Estimated by a model fitted to DFT

surrogate r2SCAN+rVV10 run on LuS (100) (Fm-3m)/RuAl (110) (Pm-3m) junction finished: separation work = 2.49 J/m²
surrogate r2SCAN+rVV10 run on Im-3m W(111) on P21/m ZrSe3(101) (remark: this method failed a lab check: work of separation) finished: separation work = 2.65 J/m²
surrogate r2SCAN+rVV10 run on KrF2 (101) (I4/mmm)/Sm2O2S (01-11) (P-3m1) junction finished: separation work = 2.01 J/m²
surrogate r2SCAN+rVV10 run on WP2 (021) (Cmc21)/Zr (10-10) (P63/mmc) junction finished: separation work = 4.96 J/m²
surrogate r2SCAN+rVV10 run on LaMg3 (110) (Fm-3m)/Au (100) (Fm-3m) junction finished: separation work = 3.1 J/m²
surrogate r2SCAN+rVV10 run on Pt (110) (Fm-3m)/RbTbSe2 (10-14) (R-3m) junction (remark: this method failed a lab check: work of separation) finished: separation work = 1.6 J/m²
surrogate r2SCAN+rVV10 run on PtSi (100) (Pnma)/Pb2O3 (10-2) (P21/c) junction (remark: this method failed a lab check: work of separation) finished: separation work = 2.55 J/m²
surrogate r2SCAN+rVV10 run on La2BiO2 (101) (I4/mmm)/Hf5Te4 (110) (I4/m) junction finished: separation work = 1.14 J/m²
surrogate r2SCAN+rVV10 run on LaH2 (110) (Fm-3m)/NiS (02-21) (R3m) junction finished: separation work = 2.5 J/m²
surrogate r2SCAN+rVV10 run on ScPt (110) (Pm-3m)/MoO3 (100) (Pnma) junction (remark: this method failed a lab check: work of separation) finished: separation work = 2.43 J/m²
surrogate r2SCAN+rVV10 run on Au (100) (Fm-3m)/CsS (011) (Immm) junction (remark: this method failed a lab check: work of separation) finished: separation work = 0.46 J/m²
surrogate r2SCAN+rVV10 run on LaMg (110) (Pm-3m)/SnO2 (110) (P42/mnm) junction (remark: this method failed a lab check: work of separation) finished: separation work = 3.23 J/m²